Machine-learning estimates, not calculations

Pm-3m NiAl(110) on P42/mnm Bi2MgO6(110) was studied in ML-predicted r2SCAN+rVV10 (remark: this method failed a lab check: work of separation), where its work of interfacial separation equals 5.7 J/m^2.

Within ML-predicted r2SCAN+rVV10, cubic InSb(100) grown on tetragonal Ca4Sb2O(001) is found to have a work of interfacial separation of 0.7 J/m^2.

Within ML-predicted r2SCAN+rVV10, hexagonal ZrNi3(0001) grown on hexagonal ScB2(0001) is found to have a work of interfacial separation of 5.7 J/m^2.

cubic Ti3AlN(100) grown on hexagonal Ru(10-10) was studied in ML-predicted r2SCAN+rVV10, where its work of interfacial separation equals 4.7 J/m^2.

Within ML-predicted r2SCAN+rVV10, cubic BaTe(100) grown on tetragonal Na2HgO2(001) is found to have a work of interfacial separation of 0.5 J/m^2.

cubic K2Pt(111) grown on trigonal SrSb2O6(11-20) was studied in ML-predicted r2SCAN+rVV10, where its work of interfacial separation equals 1.1 J/m^2.

Within ML-predicted r2SCAN+rVV10, P63/mmc Co(0001) on Pm-3m VIr3(110) is found to have a work of interfacial separation of 4.5 J/m^2.

Within ML-predicted r2SCAN+rVV10, the IrO2(101)/Pb(001) interface (remark: this method has passed no lab check, and failed one on pairs that react) is found to have a work of separation (WoS) of 1.7 J/m^2.

P6/mmm YCu5(10-10) on Cmcm SrSn(111) was studied in ML-predicted r2SCAN+rVV10, where its work of interfacial separation equals 1.6 J/m^2.

Within ML-predicted r2SCAN+rVV10, cubic AlAs(110) grown on orthorhombic Pb3O4(100) is found to have a work of interfacial separation of 1.6 J/m^2.

orthorhombic SrCaSi(100) grown on tetragonal TeO2(101) was studied in ML-predicted r2SCAN+rVV10, where its work of interfacial separation equals 2.2 J/m^2.

monoclinic SrAl4O7(100) grown on cubic SrF2(111) was studied in ML-predicted r2SCAN+rVV10, where its work of interfacial separation equals 0.8 J/m^2.

Within ML-predicted r2SCAN+rVV10, Pm-3m Ni3Si(100) on Fd-3m C(110) (remark: this method failed a lab check: work of separation) is found to have a work of interfacial separation of 5.1 J/m^2.

orthorhombic As2O5(100) grown on cubic ZnTe(100) was studied in ML-predicted r2SCAN+rVV10, where its work of interfacial separation equals 1.7 J/m^2.

Within ML-predicted r2SCAN+rVV10, orthorhombic Cu2CdSiS4(010) grown on rhombohedral RbSmSe2(0001) is found to have a work of interfacial separation of 0.3 J/m^2.

Within ML-predicted r2SCAN+rVV10, orthorhombic NiSi(001) grown on hexagonal Hf(0001) is found to have a work of interfacial separation of 4.5 J/m^2.

Within ML-predicted r2SCAN+rVV10, the TiAl-terminated Ti3AlC(001)/Tl(0001) interface (remark: this method has passed no lab check, and failed one on pairs that react) is found to have a work of separation (WoS) of 1.6 J/m^2.

Within ML-predicted r2SCAN+rVV10, orthorhombic Cu2GeTe3(010) grown on hexagonal Nb2GaC(0001) is found to have a work of interfacial separation of 2.9 J/m^2.

P63/mcm Zr5Al3C(10-10) on Fm-3m Co2MnGa(110) was studied in ML-predicted r2SCAN+rVV10, where its work of interfacial separation equals 3.7 J/m^2.

Within ML-predicted r2SCAN+rVV10, monoclinic CuAl(11-2) grown on monoclinic BaBiO3(010) (remark: this method failed a lab check: work of separation) is found to have a work of interfacial separation of 2.8 J/m^2.

Within ML-predicted r2SCAN+rVV10, Fm-3m Pt(100) on P-3m1 SrZn2As2(10-11) (remark: this method failed a lab check: work of separation) is found to have a work of interfacial separation of 2.4 J/m^2.

Within ML-predicted r2SCAN+rVV10, orthorhombic ZrPtGe(100) grown on orthorhombic Cu2HgSiS4(010) (remark: this method failed a lab check: work of separation) is found to have a work of interfacial separation of 2.3 J/m^2.

hexagonal Hf5Si3(0001) grown on cubic C(111) was studied in ML-predicted r2SCAN+rVV10 (remark: this method failed a lab check: work of separation), where its work of interfacial separation equals 4.8 J/m^2.

orthorhombic Cu2MgSiS4(010) grown on cubic BaS(100) was studied in ML-predicted r2SCAN+rVV10, where its work of interfacial separation equals 0.5 J/m^2.

cubic LaS(100) grown on hexagonal AlB2(10-12) was studied in ML-predicted r2SCAN+rVV10, where its work of interfacial separation equals 1.9 J/m^2.

Within ML-predicted r2SCAN+rVV10, orthorhombic AlInN2(100) [wurtzite (11-20)] grown on tetragonal AgAuF4(100) is found to have a work of interfacial separation of 3.1 J/m^2.

Within ML-predicted r2SCAN+rVV10, rhombohedral Ni3Se2(10-11) grown on cubic ZnCr2O4(100) (remark: this method failed a lab check: work of separation) is found to have a work of interfacial separation of 1.3 J/m^2.

Within ML-predicted r2SCAN+rVV10, cubic Th(100) grown on cubic TmIn3(110) is found to have a work of interfacial separation of 2.2 J/m^2.

monoclinic Pt3Si(11-1) grown on cubic LaH2(110) was studied in ML-predicted r2SCAN+rVV10, where its work of interfacial separation equals 2.8 J/m^2.

Pbam Ru5Si3(110) on Pm-3m NbIr3(110) was studied in ML-predicted r2SCAN+rVV10, where its work of interfacial separation equals 5.7 J/m^2.

rhombohedral Pt2Te3(0001) grown on orthorhombic BaCu4S3(010) was studied in ML-predicted r2SCAN+rVV10 (remark: this method failed a lab check: work of separation), where its work of interfacial separation equals 0.4 J/m^2.

P63/mmc Hf(10-10) on Pmn21 Cu2MgSiSe4(110) was studied in ML-predicted r2SCAN+rVV10 (remark: this method failed a lab check: work of separation), where its work of interfacial separation equals 2.3 J/m^2.